## SiOSe (space group No. 14), Si vacancy (V_{Si}), under the most favorable growth conditions for the defect
ML-r2SCAN with HSE06 band edges results
remark: further charges may be stable
formation energy ΔEf with the Fermi level at the center of the bandgap: 4.02 eV

## ZnCu2GeTeS3 (space group No. 8), Zr-for-Cu substitution (Zr_{Cu})
an ML model of the study of a defect (r2SCAN, against HSE06's band edges) results
remark: further charges may be stable
formation energy of the defect with the Fermi level at mid-gap, under growth conditions that favour it: 3.44 eV

## ZnBa2O3 (space group No. 15), Ni interstitial defect (Ni_{i})
an ML model of the study of a defect (r2SCAN, against HSE06's band edges) results
remark: further charges may be stable
formation energy of the defect with the Fermi level at mid-gap, under growth conditions that favour it: 2.50 eV

## ordered Cd0.8Zn0.2S (space group No. 82), interstitial S (S_{i}), under the most favorable growth conditions for the defect
ML-r2SCAN with HSE06 band edges results
remark: further charges may be stable
formation energy ΔEf with the Fermi level at the center of the bandgap: 1.62 eV

## scandium(III) sulfide (space group No. 70), Fe-for-Sc substitution (Fe_{Sc})
an ML model of the study of a defect (r2SCAN, against HSE06's band edges) results
remark: further charges may be stable
formation energy of the defect with the Fermi level at mid-gap, under growth conditions that favour it: 0.76 eV

## Ru11PdO48 (space group No. 5), Pd vacancy (V_{Pd}), under the most favorable growth conditions for the defect
ML-r2SCAN with HSE06 band edges results
remark: further charges may be stable
formation energy ΔEf with the Fermi level at the center of the bandgap: 3.39 eV

## Sc2NaAsS2 (space group No. 166), As-on-Sc antisite (As_{Sc}), under the most favorable growth conditions for the defect
ML-r2SCAN with HSE06 band edges results
remark: further charges may be stable
formation energy ΔEf with the Fermi level at the center of the bandgap: 1.97 eV

## Y4BaSi5O17 (space group No. 11), F-for-O substitution (F_{O}), under the most favorable growth conditions for the defect
ML-r2SCAN with HSE06 band edges results
remark: further charges may be stable
formation energy ΔEf with the Fermi level at the center of the bandgap: 0.17 eV

## Cd2TeSe (space group I-42d), La on Cd's site, in the growth that favours it most
ML-r2SCAN+rVV10 with HSE06 band edges results
remark: further charges may be stable
formation energy ΔEf with the Fermi level at the center of the bandgap: 1.00 eV

## ZnCd2Te3 (space group No. 9), Fe-for-Zn substitution (Fe_{Zn})
an ML model of the study of a defect (r2SCAN+rVV10, against HSE06's band edges) results
remark: further charges may be stable
formation energy of the defect with the Fermi level at mid-gap, under growth conditions that favour it: 0.38 eV

## CuSrTeO5 (space group No. 15), Ni interstitial defect (Ni_{i})
an ML model of the study of a defect (r2SCAN, against HSE06's band edges) results
remark: further charges may be stable
formation energy of the defect with the Fermi level at mid-gap, under growth conditions that favour it: 1.67 eV

## Y2Ba2O5 (space group No. 12), H interstitial defect (H_{i})
an ML model of the study of a defect (r2SCAN, against HSE06's band edges) results
remark: further charges may be stable
formation energy of the defect with the Fermi level at mid-gap, under growth conditions that favour it: 0.48 eV

## In3Si6As2N3 (space group P21), interstitial N, in the growth that favours it most
ML-r2SCAN+rVV10 with HSE06 band edges results
remark: further charges may be stable
formation energy ΔEf with the Fermi level at the center of the bandgap: 2.87 eV

## Mg2BaGeO4 (space group No. 152), As-for-O substitution (As_{O}), under the most favorable growth conditions for the defect
ML-r2SCAN with HSE06 band edges results
remark: further charges may be stable
formation energy ΔEf with the Fermi level at the center of the bandgap: 3.11 eV

## TaPaO5 (space group No. 15), Co interstitial defect (Co_{i})
an ML model of the study of a defect (r2SCAN, against HSE06's band edges, with one trapped carrier's self-interaction removed) results
remark: further charges may be stable
formation energy of the defect with the Fermi level at mid-gap, under growth conditions that favour it: -0.16 eV

## BeK3B3Te2Se5 (space group No. 2), Te vacancy (V_{Te}), under the most favorable growth conditions for the defect
ML-r2SCAN+rVV10 with HSE06 band edges results
remark: further charges may be stable
formation energy ΔEf with the Fermi level at the center of the bandgap: 2.53 eV

## Ga2BaGe2O8 (space group No. 14), Dy-for-Ba substitution (Dy_{Ba}), under the most favorable growth conditions for the defect
ML-r2SCAN with HSE06 band edges results
remark: further charges may be stable
formation energy ΔEf with the Fermi level at the center of the bandgap: 0.81 eV

## Bi2Se2S (space group No. 12), S-on-Se antisite (S_{Se}), under the most favorable growth conditions for the defect
ML-r2SCAN+rVV10 with HSE06 band edges results
remark: further charges may be stable
formation energy ΔEf with the Fermi level at the center of the bandgap: -0.02 eV

## Lu5GaS9 (space group P-1), Na on Lu's site, in the growth that favours it most
ML-r2SCAN with HSE06 band edges results
remark: further charges may be stable
formation energy ΔEf with the Fermi level at the center of the bandgap: 0.85 eV

## Mo2Zn3O9 (space group No. 11), Ni-for-Mo substitution (Ni_{Mo}), under the most favorable growth conditions for the defect
ML-r2SCAN with HSE06 band edges results
remark: further charges may be stable
formation energy ΔEf with the Fermi level at the center of the bandgap: 4.12 eV

## ScGa7O12 (space group No. 2), P interstitial defect (P_{i})
an ML model of the study of a defect (r2SCAN, against HSE06's band edges) results
remark: further charges may be stable
formation energy of the defect with the Fermi level at mid-gap, under growth conditions that favour it: 1.49 eV

## Al14Mg3O24 (space group No. 8), F-for-O substitution (F_{O}), under the most favorable growth conditions for the defect
ML-r2SCAN with HSE06 band edges results
remark: further charges may be stable
formation energy ΔEf with the Fermi level at the center of the bandgap: -0.62 eV

## ordered Ga0.5Al0.5N (space group No. 115), Al-on-Ga antisite (Al_{Ga}), under the most favorable growth conditions for the defect
ML-r2SCAN with HSE06 band edges results
remark: further charges may be stable
formation energy ΔEf with the Fermi level at the center of the bandgap: -0.08 eV

## ordered AgInTe1.5S0.5 (space group No. 5), Ge-for-Te substitution (Ge_{Te}), under the most favorable growth conditions for the defect
ML-r2SCAN+rVV10 with HSE06 band edges results
remark: further charges may be stable
formation energy ΔEf with the Fermi level at the center of the bandgap: 1.93 eV